# Predictions of a model fitted to DFT

LaBaPO [P4/nmm] was studied in ML-HSE06 with spin-orbit coupling where it matters, over all directions, where its mean electron effective mass equals 0.34 electron masses. cubic PtAgBi [F-43m] was studied in ML-DFT-r2SCAN, where its bulk modulus equals 105 GPa. Bi(0001) on SiO2(001) (α-cristobalite structure) was studied in ML-r2SCAN+rVV10 with HSE06 band edges, where its electron barrier equals 3.04 eV. Within ML-DFT-r2SCAN, the (102) surface of tetragonal LaPtAsO [P4/nmm] is found to have a work function of 3.59 eV.